Output of a DFT surrogate for known or invented materials (not calculations)

formula & symmetry & method & remark & κ_min [W/(m·K)] \\
\hline
La2Y5Al4Ga6Ag2 & P1 & ML-r2SCAN & probably metallic, and in good metals electrons carry most of the heat & 0.726 \\